{"formula": "TlScO₂", "sg": "R3̄m, no. 166", "xc": "ML-r²SCAN and r²SCAN+rVV10", "electronic dielectric constant": 7.2}
{"formula": "ZnSnO₃", "sg": "R3̄, no. 148", "xc": "ML-r²SCANh", "electronic dielectric constant": 4.0}